Machine-learning estimates, not calculations

According to ML-estimated HSE06, a nearest-neighbor pair of a Ni atom at an interstitial site and Al at a Hf site in monoclinic HfO2 (remark: shallow levels aren't counted) has a +1/0 thermodynamic level (from VBM) of 2.56 eV.

According to estimated HSE06, the Sn-on-C substitution in the first coordination shell of the Be_Si substitutional defect in 3C-SiC (remark: shallow levels aren't counted) has a transition level below conduction band (+2/+1) of 1.97 eV.

At the ML-HSE06 level, the nearest-neighbour pair of Se on the Ge sublattice and Au at a site normally held by Si in zinc-blende SiGe (an ordered alloy) shows a binding energy evaluated at the conduction band's bottom of 1.65 eV.